Values estimated by a neural network

We ran ML-r²SCAN+rVV10 on amorphous As36Te57S7 (remark: a learned potential made the glass) and found that its formation energy is 0.10 eV per atom.